These calculated values have been blurred a little, so none is exact

Q: What does approximate HSE06 give for substitutional C on the O site adjacent to a vacancy left by a missing O atom in HfO2 in Pca21?
A: The energy of the +3/+2 transition above the valence band top is 2.74 eV.

Q: What does approximate HSE06 give for substitutional C on the Ga site as a nearest neighbour of Li substituting for Ga in wurtzite GaN (remark: the host may rearrange around C_Ga–Li_Ga(+2))?
A: The +2/+1 level relative to the VBM is -0.14 eV.

Task: estimate the approximate HSE06 result for Si substituting for La as a nearest neighbour of a single Hf atom replacing La in hexagonal La2O3 (remark: the host may rearrange around Hf_La–Si_La(0); Hf_La–Si_La(-2) has rearranged away from the named sites; the host may rearrange around Hf_La–Si_La(-2)).
Answer: 0/-2 thermodynamic level (from VBM) 5.03 eV

Q: What does approximate HSE06 give for a complex of a C_B substitution and a magnesium atom occupying a boron site in bulk hexagonal BN?
A: The transition level for +1/0 relative to the VBM is 1.12 eV.